compound; space group; system; functional; remark; result
amorphous Ge₁₈Ni₃₁S₂₆Se₂₅; -; -; ML-r2SCAN with HSE06's shift; "a learned potential made the glass; this method failed a lab check"; predicted Tauc gap energy ET 1.82 eV
La2Pt7Ga12; P-6; -; ML-r2SCAN meta-GGA; -; shear modulus 40.6 GPa
VInSr₂O₆; P2₁/c, no. 14; at 300 K; ML-r2SCAN meta-GGA; -; lattice thermal conductivity κ_pure of isotopically pure material 2.35 W/(m·K)
Fe₂Se₃O₈; C2/m, no. 12; -; ML-r2SCAN+U; -; effective mass of holes 15.1 m_0
YB₁₂/6H-SiC(0001̄); -; -; ML-r2SCAN with HSE06 band edges; this method failed a lab check; n-SBH 1.77 eV
Bi; R-3m; dilute As solute; ML-r2SCAN+rVV10; -; dissolution energy from the elemental solute 0.29 eV
β-AlGaO3/β-Al1.5Ga0.5O3 on β-Sc2O3(001); -; -; an ML model of a dielectric-dependent hybrid with spin–orbit coupling; this method failed a lab check; conduction band lineup (β-Al₁.₅Ga₀.₅O₃ measured from β-AlGaO₃) 0.41 eV
PtTi on amorphous HfSiO4; -; -; ML-r2SCAN meta-GGA; "a learned potential made the glass; this method failed a lab check"; effective workfunction Φ_eff 4.11 eV